| Compound | Symmetry | System | Functional | Remark | Result |
|---|---|---|---|---|---|
| LiPO3NH3 | P63, no. 173 | - | ML-HSE | - | optical dielectric constant 2.44 |
| Hg in Ag at 850 K | - | - | ML-r²SCAN | - | ΔG_seg at grain boundaries -0.12 eV |
| SrMn4P3 | P4/mmm, no. 123 | - | ML-r²SCAN | - | formation energy -0.76 eV per atom |
| film of PtCoO2 on F-terminated diamond(100) | - | - | ML-r²SCAN | - | interfacial energy per unit area (γ_int) -4.50 J/m² |
| Ag2In2TeSe3 | C2, no. 5 | Te monovacancy (V_Te) | ML-DD-RSH-CAM | further charges may be stable | charge-state transition level (0/-) referenced to the VBM 1.17 eV |
| amorphous Si79Ta19Ti2 oxynitride with 28% N | - | - | ML-r²SCAN | a learned potential made the glass | predicted bandgap with tail states 2.37 eV |
| La2Pd2Cd | P4/mbm | (221) surface | an ML model of the study of adsorption in HSE06 (starting from r²SCAN's structures) | - | adsorption energy E_ads of CO calculated with the HSE06 hybrid functional -1.35 eV |
| Sc5Si3 on Si(110), with segregated Pd | - | - | ML-r²SCAN | - | interfacial energy per unit area (γ_int) 0.19 J/m² |
| HgBe3O4 | Pca21, no. 29 | - | ML-r²SCAN | - | modulus of rigidity 85 GPa |
| melt-quenched amorphous Sn–Bi–O (25.2 at.% Sn, 9.8 at.% Bi and 65 at.% O) | - | - | ML-r²SCAN+rVV10 | a learned potential made the glass | elastic modulus 96 GPa |
| Zr6AgBi2Te2Se3Cl15 | P-1, no. 2 | (110) face | ML-r²SCAN+rVV10 | - | VBM depth below vacuum 5.39 eV |
| largely disordered CaCd/hafnium oxide stack | - | - | ML-r²SCAN | a learned potential made the glass | work per unit area to separate the interface without relaxation 2.82 J/m² |